Surrogate-model predictions

crystal  theory  remark  work of separation [J/m²]
film of WN(10-10) on LaSn₃(110)  ML-estimated r²SCAN+rVV10  -  1.35
film of TiSi₂(001) [Fddd] on SnNb₂O₆(001)  ML-estimated r²SCAN+rVV10  this method failed a lab check: work of separation  1.74
film of Nb₃Se₄(10-10) on LaNi₂(110)  ML-estimated r²SCAN+rVV10  -  2.15
film of AlNbO₄(001) on NaRhO₂(0001)  ML-estimated r²SCAN+rVV10  -  0.71
Fm-3m ZrB12(110) on Fd-3m LaNi2(110)  ML-estimated r²SCAN+rVV10  -  4.41
film of ThTe(110) on bcc W(110)  ML-estimated r²SCAN+rVV10  -  2.96
film of β-W(100) on RuAl(111)  ML-estimated r²SCAN+rVV10  -  5.89
film of Pb(110) on MnF₂(110)  ML-estimated r²SCAN+rVV10  this method failed a lab check: work of separation  0.5
interface between Ce(001) and Ga-terminated Ti₂GaC(0001)  ML-estimated r²SCAN+rVV10  this method has passed no lab check, and failed one on pairs that react  2.85
Fm-3m DyH2(110) on P21 HfZrO4(10-2) [ferroelectric hafnia (210)]  ML-estimated r²SCAN+rVV10  this method failed a lab check: work of separation  1.71
I4/mcm Ir3Si(101) on Pm-3n Cr3Si(100)  ML-estimated r²SCAN+rVV10  -  4.9
La(111) on Li3PO4(110) (lithiophosphate structure)  ML-estimated r²SCAN+rVV10  this method failed a lab check: a work of adhesion's change between two substrates  0.71
R-3m PdCoO2(01-15) on Fm-3m Cs2ZrCl6(100)  ML-estimated r²SCAN+rVV10  this method failed a lab check: work of separation  0.58
P21/m MoTe2(001) on P63/mmc Hf(10-11)  ML-estimated r²SCAN+rVV10  -  1.84
film of LuPO₄(100) on InAs(110)  ML-estimated r²SCAN+rVV10  -  0.78
interface between Rh(001) and Ta₂B(101)  ML-estimated r²SCAN+rVV10  this method has passed no lab check, and failed one on pairs that react  5.7